crystal & functional & remark & separation work [J/m2] \\
\hline
MgF$_{2}$(100) covered by Cu$_{2}$CdGeS$_{4}$(110), lattice match 2 & ML-r2SCAN+rVV10 & this method failed a lab check & 0.3 \\
trigonal SiO$_{2}$(10$\bar{1}$0) covered by Ba$_{2}$PCl(0001) & ML-r2SCAN+rVV10 & this method failed a lab check & 1.4 \\